Approximate values from a learned model for materials that may not exist (not calculations):

ZnCN2 [I-42d], diffusion of interstitial Zn, ion charge: 2, path: the easiest
functional: ML-HSE06 on a learned potential's paths
migration barrier: 0.15 eV

(110) Ti4FeRu3 surface [P4/mmm]
functional: ML-DFT (r2SCAN)
DFT-r2SCAN adsorption energy of atomic chlorine: -2.56 eV

AgMg2ScS4 [Cmmm], interstitial S, in the growth that favours it most
functional: ML-r²SCAN+rVV10 with HSE06 band edges
remark: further charges may be stable
formation energy with the Fermi level at midgap: 1.94 eV

cubic MgO2, temperature: 300
functional: ML-DFT (r2SCAN)
direction-averaged phonon thermal conductivity of the isotopically pure crystal at 300 K from the Boltzmann transport equation with r2SCAN: 44 W/m·K

(110) Li2Mo2O7 surface [C2/m]
functional: ML-DFT (r2SCAN)
ionisation energy: 8.23 eV

bilayer TaTe4I
functional: ML-r²SCAN+rVV10
remark: this method failed a lab check
work of adhesion: 0.289 J m⁻²

Pa12Ga3Sn3Ge5C6 [P-6m2]
functional: ML-DFT (r2SCAN)
plasma energy: 1.78 eV

YBi7S12 [P2_1/m]
functional: ML-r²SCAN+rVV10
shear modulus G: 19.8 GPa

Y2Co3Si [P6_3/mmc]
functional: ML-r²SCAN, quasi-harmonic to first order
average linear CTE at 300 K (r2SCAN): 13.0 ppm/°C

amorphous Sn79Ir12W9 oxide
functional: ML-r²SCAN+rVV10
remark: a learned potential made the glass
Young's modulus (Y): 112 GPa

(101) CoVSi2O7 surface [I4/m], from the bulk band edges
functional: ML-r²SCAN+U
ionisation energy: 6.88 eV

Tc3Al5B [Cmcm], V_{Tc} migration, path: the easiest
functional: ML-r²SCAN on a learned potential's paths
migration barrier: 2.92 eV